Surrogate-model predictions

Compound & Method & Remark & W$_{sep}$ [J m-2] \\
\hline
V$_{6}$Si$_{5}$(010) (Ibam)/W$_{5}$Si$_{3}$(100) (I4/mcm) junction & estimated r²SCAN+rVV10 & - & 3.1 \\
P4/mmm TiAlN2(110) [rock salt (100)] on F-43m NbFeSb(100) & estimated r²SCAN+rVV10 & this method failed a lab check: work of separation & 2.5 \\
Fm-3m Na2Se(110) on Pnma CaSnO3(100) & estimated r²SCAN+rVV10 & - & 0.7 \\
BaZrO$_{3}$(100) (Pm$\bar{3}$m)/GeTe(111) (Fm$\bar{3}$m) junction & estimated r²SCAN+rVV10 & - & 0.8 \\
Pm-3n V3Sn(100) on P63/mmc Ti2GaN(0001) & estimated r²SCAN+rVV10 & - & 4.1 \\
YSi$_{2}$(11$\bar{2}$0) (P6/mmm)/Co$_{2}$FeAl(111) (Fm$\bar{3}$m) junction & estimated r²SCAN+rVV10 & - & 4.3 \\
P2$_1$2$_1$2$_1$ silver metasilicate (001) on a Fm$\bar{3}$m potassium hexachloroplatinate (100) substrate & estimated r²SCAN+rVV10 & - & 0.9 \\
Ir(001) on TaSi2(10−11) (C40 structure) & estimated r²SCAN+rVV10 & this method has passed no lab check, and failed one on pairs that react & 5.2 \\
Pd(001) on TaSi2(11−21) (C40 structure) & estimated r²SCAN+rVV10 & this method has passed no lab check, and failed one on pairs that react & 4.4 \\
PdTe(10$\bar{1}$1) (P6$_{3}$/mmc)/Pt$_{2}$Si(101) (I4/mmm) junction & estimated r²SCAN+rVV10 & - & 1.9 \\
TbHg(100) (Pm$\bar{3}$m)/Ni$_{3}$Ge(111) (Pm$\bar{3}$m) junction & estimated r²SCAN+rVV10 & - & 3.2 \\
TiN(001) bonded to anti-CdI2-structured Nb$_{2}$C(0001) & estimated r²SCAN+rVV10 & this method has passed no lab check, and failed one on pairs that react & 3 \\
BaSnO$_{3}$(100) (Pm$\bar{3}$m)/RbCl(100) (Fm$\bar{3}$m) junction & estimated r²SCAN+rVV10 & - & 0.4 \\
LiTa$_{3}$O$_{8}$(010) (C2/c)/GaN(10$\bar{1}$0) (P6$_{3}$mc) junction & estimated r²SCAN+rVV10 & - & 2.1 \\
Zr$_{5}$Te$_{6}$(11$\bar{2}$0) (P$\bar{3}$m1)/Ge$_{4}$As$_{2}$Te$_{7}$(0001) (R$\bar{3}$m) junction & estimated r²SCAN+rVV10 & this method failed a lab check: work of separation & 0.9 \\
PdSi(011) (Pnma)/Au(111) (Fm$\bar{3}$m) junction & estimated r²SCAN+rVV10 & - & 2.4 \\
Ti$_{8}$Se$_{3}$(001) (C2/m)/FePt(100) (P4/mmm) junction & estimated r²SCAN+rVV10 & - & 4.2 \\
Ho(0001) (P6$_{3}$/mmc)/PtSi(100) (Pnma) junction & estimated r²SCAN+rVV10 & - & 4.1 \\
SrPd$_{2}$(100) (Fd$\bar{3}$m)/Mo$_{3}$Si(100) (Pm$\bar{3}$n) junction & estimated r²SCAN+rVV10 & - & 2.9 \\
Sr(001) bonded to Pt-terminated delafossite-structured PtCoO$_{2}$(0001) & estimated r²SCAN+rVV10 & this method has passed no lab check, and failed one on pairs that react & 3.3 \\
HoS(100) (Fm$\bar{3}$m)/Mo$_{2}$GaC(0001) (P6$_{3}$/mmc) junction & estimated r²SCAN+rVV10 & - & 2.5 \\
CoAl(110) (Pm$\bar{3}$m)/LaYO$_{3}$(100) (Pnma) junction & estimated r²SCAN+rVV10 & this method failed a lab check: work of separation & 1.5 \\
P6/mmm LaGa2(10-11) on P63/mmc K3Sb(10-10) & estimated r²SCAN+rVV10 & this method failed a lab check: work of separation & 0.7 \\
YGa$_{2}$(10$\bar{1}$1) (P6/mmm)/ScNi$_{2}$(110) (Fd$\bar{3}$m) junction & estimated r²SCAN+rVV10 & - & 3.2 \\